Estimated by a model fitted to DFT

According to ML-r²SCAN+rVV10, Ba2ZrS4(001) on RbF(100) has a W_sep of 0.4 J/m^2.

According to ML-r²SCAN+rVV10, W2B(211) on Nb(110) has a W_sep of 5.7 J/m^2.

According to ML-r²SCAN+rVV10, Lu(10-11) on GaSb(110) (remark: this method failed a lab check: work of separation) has a W_sep of 2.3 J/m^2.

At the ML-r²SCAN+rVV10 level, Cu(110) on ZrAl3(101) shows a W_sep of 3.4 J/m^2.

According to ML-r²SCAN+rVV10, FeAl3Si2(001) on Cr(100) has a W_sep of 3.7 J/m^2.

According to ML-r²SCAN+rVV10, V6Si5(010) on Gd2BiO2(101) has a W_sep of 2.1 J/m^2.

At the ML-r²SCAN+rVV10 level, Ti5Te4(100) on HfSi(001) shows a W_sep of 1.3 J/m^2.

According to ML-r²SCAN+rVV10, ScSi(010) on ZrGeTe4(010) (remark: this method failed a lab check: work of separation) has a W_sep of 1 J/m^2.

At the ML-r²SCAN+rVV10 level, the Zn(0001)/Mo2N(100) (anti-anatase structure) interface (remark: this method has passed no lab check, and failed one on pairs that react) shows a W_sep of 2.4 J/m^2.

At the ML-r²SCAN+rVV10 level, Cu(111) on Ti2O3(0001) shows a W_sep of 2.1 J/m^2.

According to ML-r²SCAN+rVV10, PdHg(101) on Ba2ZrO4(001) (remark: this method failed a lab check: work of separation) has a W_sep of 0.7 J/m^2.

At the ML-r²SCAN+rVV10 level, HoRh(110) on Pd3Sn(110) shows a W_sep of 3.3 J/m^2.

At the ML-r²SCAN+rVV10 level, ZnGa2O4(100) on PbClF(001) shows a W_sep of 0.9 J/m^2.

At the ML-r²SCAN+rVV10 level, TiRu(111) on hexagonal ZnS(0001)B (remark: this method failed a lab check: work of separation) shows a W_sep of 2.6 J/m^2.

According to ML-r²SCAN+rVV10, Fm-3m Pb(111) on R-3m CuAlO2(01-12) (remark: this method failed a lab check: work of separation) has a W_sep of 0.6 J/m^2.

At the ML-r²SCAN+rVV10 level, Pnnm Pd2B(010) on Fm-3m Cu(110) shows a W_sep of 2.7 J/m^2.

At the ML-r²SCAN+rVV10 level, V3Sn(110) on AlSb(110) (remark: this method failed a lab check: work of separation) shows a W_sep of 3.4 J/m^2.

At the ML-r²SCAN+rVV10 level, TbHg(110) on TiAl3(112) shows a W_sep of 2.4 J/m^2.

According to ML-r²SCAN+rVV10, the RuAl(110)/BN(0001) (layered boron nitride structure) interface (remark: this method failed its lab check) has a W_sep of 0.7 J/m^2.

At the ML-r²SCAN+rVV10 level, Ru(10-10) on RbN3(101) (remark: this method failed a lab check: work of separation) shows a W_sep of 0.8 J/m^2.

At the ML-r²SCAN+rVV10 level, MoSi2(110) on MoP(10-10) shows a W_sep of 2.3 J/m^2.

At the ML-r²SCAN+rVV10 level, V(100) on LaRh(010) shows a W_sep of 2.5 J/m^2.

At the ML-r²SCAN+rVV10 level, PdCoO2(01-12) on MoP(0001) shows a W_sep of 3.6 J/m^2.

At the ML-r²SCAN+rVV10 level, Sr3BiN(110) on Ba2PbO4(001) shows a W_sep of 1.1 J/m^2.